Machine-learning estimates, not calculations

tetragonal MoO2 (001)/Dy (10-11) was studied in estimated r2SCAN+rVV10, where its W_sep equals 3.87 J/m².